{"formula": "Li4WO5", "sg": "P1", "xc": "ML-r2SCAN shifted to the HSE06 gap + spin-orbit coupling", "onset of direct absorption at 10 per μm [eV]": 5.1}
{"formula": "Li3Lu3Ga4Ge4Rh8", "sg": "Pmm2", "xc": "ML-DFT (r2SCAN)", "elastic constant (C44) [GPa]": 67}
{"formula": "ZrZnBi2O6", "sg": "Cmc21", "xc": "ML-r2SCAN + spin-orbit coupling", "conduction spin splitting [meV]": 64}
{"formula": "AlNiBa2N3", "sg": "C2/m", "case": "at a temperature of 300 K", "xc": "ML-DFT (r2SCAN)", "isochoric heat capacity [MJ/(m³ K)]": 1.9}
{"formula": "In2Zn2O5", "sg": "R3m", "xc": "ML-DFT (r2SCAN)", "minimum lattice thermal conductivity [W/(m K)]": 1.2}
{"formula": "Al4LaSi3", "sg": "R-3", "xc": "ML-DFT (r2SCAN)", "interband ε2 (3 eV)": 22}
{"formula": "Au2Sc5C3", "sg": "R-3m", "xc": "ML-DFT (r2SCAN)", "states at Fermi level [per eV per atom]": 0.43}
{"formula": "ordered CuTe0.5S0.5", "sg": "I-42d", "xc": "ML-DFT (r2SCAN)", "interband ε2 (1 eV)": 13}
{"formula": "SeGa2Br6Cl2", "sg": "P-1", "xc": "ML-r2SCAN+U+rVV10 shifted to the HSE06 gap", "efficiency of an ideal solar cell 0.5 μm thick by direct absorption [%]": 3}
{"formula": "Y2RhIrZn6", "sg": "R-3m", "xc": "ML-DFT (r2SCAN)", "mean sound speed [km/s]": 2.1}
{"formula": "LaBeNS", "sg": "R3m", "case": "at a temperature of 300 K", "xc": "ML-DFT (r2SCAN)", "lattice thermal conductivity (c) [W/(m K)]": 6}
{"formula": "Ag3Al5YGe7", "sg": "I-4m2", "xc": "ML-DFT (r2SCAN)", "permittivity at 633 nm (ε2)": 28}
{"formula": "OsZrSi", "sg": "P-62m", "xc": "ML-DFT (r2SCAN)", "least unscreened plasma energy over polarisations [eV]": 2.0}
{"formula": "As4S10", "sg": "P-1", "xc": "ML-r2SCAN+rVV10 shifted to the HSE06 gap", "refractive index at long wavelengths": 2.5}
{"formula": "ScNi2Pt", "sg": "P4/mmm", "xc": "ML-DFT (r2SCAN)", "spin polarisation of current [%]": -12}
{"formula": "W3Fe2N5", "sg": "P-6m2", "xc": "ML-DFT (r2SCAN)", "largest atomic moment [μB]": 3.2}